Formula, Symmetry, Theory, Bulk modulus B_0 [GPa]
V6Pd5Ga, "Cmmm, #65", ML-DFT-r2SCAN, 158
NaAg4F5, "I4/mmm, #139", ML-r2SCAN+rVV10, 77
AgBiAl4Se8, "Cmcm, #63", ML-DFT-r2SCAN, 33.3
Ca3Zn12Se5S10, "P3m1, #156", ML-DFT-r2SCAN, 66
Na5GdMo4O16, "P2/m, #10", ML-r2SCAN+U, 44.2
Mg3MnTe4, "P-4m2, #115", ML-DFT-r2SCAN, 39.1
TlBiHf2(BO3)4, "R-3, #148", ML-DFT-r2SCAN, 90
K4La2InBi2O9, P2/m, ML-DFT-r2SCAN, 65
Hf4Mg5Rh7Au12, "I4/mmm, #139", ML-DFT-r2SCAN, 154
La3Bi2O6, I4/mmm, ML-DFT-r2SCAN, 87
BaSrTiSe4, "P21/m, #11", ML-r2SCAN+rVV10, 32.3
EuMnGe3, "I4mm, #107", ML-DFT-r2SCAN, 64
Ca8(OH)14Te·H2O, P1, ML-DFT-r2SCAN, 39.1
AlTi4N5, "I4/mmm, #139", ML-DFT-r2SCAN, 293
MgAuNi, "F-43m, #216", ML-DFT-PBEsol, 117
Bi14Mg3Ni5As2O48, "Cmmm, #65", ML-r2SCAN+U, 156
Sr5InGa2, "I4/mcm, #140", ML-DFT-r2SCAN, 24.7
LaHf6Fe9Hg8, "P1, #1", ML-r2SCAN+rVV10, 106
Fe3RhAl2, Cmmm, ML-DFT-r2SCAN, 166
MnSc3Se6, R3, ML-DFT-r2SCAN, 66
NaLiTb2Se4, "P1, #1", ML-DFT-r2SCAN, 44.5
AgMg2AsS4, Pnnm, ML-r2SCAN+rVV10, 57
Na7O2(PO4), "Cc, #9", ML-DFT-r2SCAN, 48.9
TiIn2Ga2O6N, P63mc, ML-r2SCAN+U, 185
Ca3Al4O9, "R32, #155", ML-DFT-r2SCAN, 126
Na4ZnSe3, Cc, ML-r2SCAN+rVV10, 28.2
La9Al5S21, "R3, #146", ML-r2SCAN+D4, 60
Pd2Zn7, Cmcm, ML-DFT-r2SCAN, 124
CoAl3C3, "R3m, #160", ML-DFT-r2SCAN, 171
ZnIn, "C2/m, #12", ML-DFT-r2SCAN, 55
Bi2MnPdO6, "Pc, #7", ML-DFT-r2SCAN, 106
La3MgInSn7Ir3, Amm2, ML-DFT-r2SCAN, 85